Estimates, from a fitted model

Columns: ML-estimated refractive index n; ML-estimated forbidden gap [electron-volts]; ML-estimated Young's modulus [gigapascals]; ML-estimated Debye temperature Θ_D [K]
Zn₃Ca₄O₇ (Fm3̄m), 1.9 4.51 169 520
GaTiRbO₄, 1.7 4.64 63 330
Al2GeSe5, 2.6 2.24 49.0 240
CuRbF₃, 1.6 3.24 69 300
Fe₂Se₃O₁₂, 1.9 2.36 74 370
Na₂CaSe₂O₈, 1.6 4.80 57 350
Be3Fe2Si6O18, 1.7 3.73 174 690
BiSm₃Pr₃NaO₁₁, 2.1 3.56 134 360